Estimates for ideal, clean interfaces

{"formula": "Ni₃Ge(110)/Nb(100) interface", "xc": "ML-estimated r2SCAN+rVV10", "ideal work of separation [J/m²]": 4.9}
{"formula": "Na(100)/VTc(100) interface", "xc": "ML-estimated r2SCAN+rVV10", "ideal work of separation [J/m²]": 1.35}
{"formula": "P-62m TaN(10-11) on P6/mmm CoSn(10-10)", "xc": "ML-estimated r2SCAN+rVV10", "ideal work of separation [J/m²]": 2.69}
{"formula": "CuAl₂(211)/ScS(100) interface", "xc": "ML-estimated r2SCAN+rVV10", "ideal work of separation [J/m²]": 1.37}
{"formula": "MnGa(001)/Ag₃Sn(100) interface", "xc": "ML-estimated r2SCAN+rVV10", "ideal work of separation [J/m²]": 2.53}
{"formula": "Mo₃Te₄(011̄2)/Ni(100) interface", "xc": "ML-estimated r2SCAN+rVV10", "ideal work of separation [J/m²]": 1.42}
{"formula": "Ti₂N(110)/HfSi₂(001) interface", "xc": "ML-estimated r2SCAN+rVV10", "ideal work of separation [J/m²]": 3.96}
{"formula": "CuAlTe₂(110)/Cs₂O(0001) interface", "xc": "ML-estimated r2SCAN+rVV10", "ideal work of separation [J/m²]": 0.33}
{"formula": "HfH₂(101)/Pd₇Se₄(010) interface", "xc": "ML-estimated r2SCAN+rVV10", "ideal work of separation [J/m²]": 2.48}
{"formula": "BaSnO₃(100)/LaSeF(101̄0) interface", "xc": "ML-estimated r2SCAN+rVV10", "ideal work of separation [J/m²]": 0.88}
{"formula": "HfB₂(0001)/NiCl₂(0001) interface", "xc": "ML-estimated r2SCAN+rVV10", "remark": "this method failed a lab check: work of separation", "ideal work of separation [J/m²]": 0.57}
{"formula": "Ir₂Si(100)/ZrTe₃(001) interface", "xc": "ML-estimated r2SCAN+rVV10", "ideal work of separation [J/m²]": 1.92}
{"formula": "Cu₂GeTe₃(010)/SnSe(010) [Cmcm] interface", "xc": "ML-estimated r2SCAN+rVV10", "remark": "this method failed a lab check: work of separation", "ideal work of separation [J/m²]": 0.37}
{"formula": "WS₂(0001)/SrCN₂(011̄2) interface", "xc": "ML-estimated r2SCAN+rVV10", "ideal work of separation [J/m²]": 0.38}
{"formula": "NiSb(101̄1)/monoclinic Al₂O₃(100) interface", "xc": "ML-estimated r2SCAN+rVV10", "remark": "this method failed a lab check: work of separation", "ideal work of separation [J/m²]": 0.84}
{"formula": "R-3m KLaS2(10-11) on Fm-3m Ar(111)", "xc": "ML-estimated r2SCAN+rVV10", "ideal work of separation [J/m²]": 0.1}
{"formula": "SiC₂N₄(111)/RbO(011) interface", "xc": "ML-estimated r2SCAN+rVV10", "ideal work of separation [J/m²]": 0.89}
{"formula": "MoSi₂(101)/TiIr₃(110) interface", "xc": "ML-estimated r2SCAN+rVV10", "ideal work of separation [J/m²]": 5.24}
{"formula": "hexagonal C(0001)/CsBr(100) interface", "xc": "ML-estimated r2SCAN+rVV10", "remark": "this method failed a lab check: work of separation", "ideal work of separation [J/m²]": 0.13}
{"formula": "Os(101̄0)/Cr₃C₂(001) interface", "xc": "ML-estimated r2SCAN+rVV10", "ideal work of separation [J/m²]": 6.02}
{"formula": "R3c LiNbO3(11-20) on F-43m ZnS(110)", "xc": "ML-estimated r2SCAN+rVV10", "ideal work of separation [J/m²]": 0.81}
{"formula": "Cmcm NbB(010) on P21/c Ag2SiS3(001)", "xc": "ML-estimated r2SCAN+rVV10", "remark": "this method failed a lab check: work of separation", "ideal work of separation [J/m²]": 2.11}
{"formula": "P63/mmc AuSn(0001) on P63/mmc Ru(10-10)", "xc": "ML-estimated r2SCAN+rVV10", "ideal work of separation [J/m²]": 3.39}
{"formula": "Fd-3m YIr2(100) on C2/m Hf2Te(001)", "xc": "ML-estimated r2SCAN+rVV10", "ideal work of separation [J/m²]": 2.47}